Estimated by a model fitted to DFT

## Mo2N(001) (anti-anatase type)/Tl(0001) interface
ML-estimated r2SCAN+rVV10 results
remark: this method has passed no lab check, and failed one on pairs that react
work of separation (WoS): 1.6 J m-2